Predictions of a model fitted to DFT for materials that may not exist (not first-principles results):

1. iron aluminum oxide (Fe6Al2O) [No. 225]: ML-DFT-r2SCAN mean linear CTE at 300 K 12.3 ppm/°C
2. ordered Ba0.25Sr0.75O [No. 1]: ML-DFT-r2SCAN mean linear CTE at 300 K 13.2 ppm/°C
3. yttrium titanium manganese silicide (YTiMnSi2) [No. 119]: ML-r2SCAN, quasi-harmonic to first order r²SCAN orientation-averaged coefficient of linear thermal expansion at 300 K 9.0 ppm/°C
4. YAlTe3 [Pnma]: ML-DFT-r2SCAN mean linear CTE at 300 K 12.6 ppm/°C
5. tantalum titanium gallium sulfide (Ta5Ti4Ga3S18) [No. 187]: ML-r2SCAN, quasi-harmonic to first order r²SCAN orientation-averaged coefficient of linear thermal expansion at 300 K 10.9 ppm/°C
6. intermetallic Sn6Pd2Pt15Rh [No. 36]: ML-r2SCAN, quasi-harmonic to first order r²SCAN orientation-averaged coefficient of linear thermal expansion at 300 K 10.1 ppm/°C
7. iron cobalt boride (FeCoB2) [No. 119]: ML-r2SCAN, quasi-harmonic to first order r²SCAN orientation-averaged coefficient of linear thermal expansion at 300 K 7.6 ppm/°C
8. titanium aluminum nitride (Ti3AlN) [No. 63]: ML-r2SCAN, quasi-harmonic to first order r²SCAN orientation-averaged coefficient of linear thermal expansion at 300 K 7.1 ppm/°C